Surrogate-model predictions

{"compound": "4H-SiC", "system": "B substituting for Si adjacent to an interstitial Cr atom", "method": "ML-predicted HSE06", "stabilization energy of the pair in B_Si(-1) + Cr_i(0) → B_Si–Cr_i(-1) [eV]": 0.98}